At the ML-r²SCAN on a learned potential's paths level, Gd migration by the interstitial mechanism in Gd2Zr3ZnNi24Au9 [P-62m] (path: the easiest) shows a diffusion barrier of 1.48 eV.